NaGaO4 (P21/c) was studied in ML-DFT-HSE06, where its average electron effective mass equals 1.29 m0.

Cs₃Y₂LaTe₆ (C2/m, monoclinic) was studied in ML-r2SCAN+rVV10, where its average electron effective mass equals 0.50 m0.

Within ML-r2SCAN+rVV10, SrSn₂Br₆ (R3̄m, rhombohedral) is found to have an average electron effective mass of 0.49 m0.

Within ML-DFT-r2SCAN, Cs₂SrAs₂O₇ (I4/mmm, tetragonal) is found to have an average electron effective mass of 0.44 m0.

MgGaAsS (R3m, rhombohedral) was studied in ML-r2SCAN+rVV10, where its average electron effective mass equals 0.147 m0.

C₁₁H₆Li₂N₆O (Ima2, orthorhombic) was studied in ML-r2SCAN+rVV10, where its average electron effective mass equals 5.9 m0.

AlMo₂O₈(O₂) (C2, monoclinic) was studied in ML-r2SCAN+rVV10, where its average electron effective mass equals 23.7 m0.

Tl4SnTeSe2 (I4/mcm) was studied in ML-r2SCAN+rVV10, where its average electron effective mass equals 0.196 m0.

K₄Mg₃CdCl₁₂ (P1, triclinic) was studied in ML-r2SCAN+rVV10, where its average electron effective mass equals 0.58 m0.

Within ML-r2SCAN+rVV10, C24F16Cu4N30 (P-1) is found to have an average electron effective mass of 26.1 m0.

SrCa₄MnBiTe₄ (Cmce, orthorhombic) was studied in ML-r2SCAN+rVV10, without spin-orbit coupling, over all directions, where its average electron effective mass equals 0.72 m0.

Within ML-r2SCAN+rVV10, Sr₂IBrF₂ (P4mm, tetragonal) is found to have an average electron effective mass of 0.50 m0.

Hf3GeO8 (P-43m) was studied in ML-r2SCAN+rVV10, where its average electron effective mass equals 1.74 m0.

BaNi₂Fe(PO₄)₃ (Imma, orthorhombic) was studied in ML-r2SCAN+U, where its average electron effective mass equals 35 m0.

Sr₂AlH₇ (C2/c, monoclinic) was studied in ML-DFT-r2SCAN, where its average electron effective mass equals 0.95 m0.

Rb₅OBrCl₂ (Immm, orthorhombic) was studied in ML-r2SCAN+rVV10, where its average electron effective mass equals 0.45 m0.